# Predictions of a model fitted to DFT for materials that may not exist (not first-principles results)

Q: What does ML-DFT (r2SCAN) give for Al3HoC (Pm-3m)?
A: The imaginary part of the interband dielectric function at 0.75 eV is 26.1.

Task: estimate the ML-DFT (r2SCAN) result for Pt2Ru (P-3m1).
Answer: lowest Drude plasma frequency 5.55 eV